Calculated results with some random noise added

approximate HSE06 gives N on C's site next to a vacancy of Si in 4H-SiC in P63mc (remark: N_C–v_Si can rearrange into a lower defect; v_Si can rearrange into a lower defect) a pair binding energy at total charge +1 of 0.68 eV.